We used a machine-learned model to estimate what the named method would give for every value below; these are not calculations or measurements. Some random noise has been added.

Checked the estimated HSE pair binding energy (neutral pair from neutral constituents, energy released on pairing) for Bi_O-Ni_Ga in monoclinic gallium(III) oxide and got about 0.99 eV.
Going by estimated r²SCAN, the segregation energy (negative when the best interface site is more stable than a site inside the semiconductor) for a-HfO₂ on Ge(001) with the niobium interstitial at the interface (remark: an idealized interface; a learned potential made the glass) should be -3.42 eV.
Using estimated HSE, we find that the binding energy (positive if they attract) (between neutral defects) for the complex formed by interstitial titanium and interstitial chromium (Ti$_{\mathrm{i}}$–Cr$_{\mathrm{i}}$) in diamond cubic silicon is about 0.86 eV.
What does estimated r²SCAN give for the relaxed separation work (lower of the values for leaving the impurity on the film or on the substrate) of a film of Ag(001) on Al-terminated 211 MAX-structured Ti₂AlN(0001) with 0.18 ML of sulfur at the interface (remark: not checked against measurements)? 1.2 J m⁻².
Checked the estimated HSE pairing energy (neutral pair from neutral constituents, > 0 is attractive) for the complex formed by a beryllium-on-nitrogen substitution and ruthenium at an interstitial site in sinoite (Si2N2O) and got 5.74 eV.
Estimated r²SCAN dopant segregation energy for one sulfur atom in place of a host Si atom at the Si(001) face beneath a layer of a-La₀.₈Si₀.₂O₁.₆ (remark: an idealized interface; a learned potential made the glass): about -2.4 eV.
